Learned estimates of DFT results for possibly hypothetical materials (not calculations).

We ran ML-r2SCAN on Ti5Zn15Co3Rh9 [P3m1] and found that its wavelength of the reflectance dip is 531 nm.
We ran ML-r2SCAN on SrLa2Ru [R-3m] and found that its wavelength of the reflectance dip is 534 nm.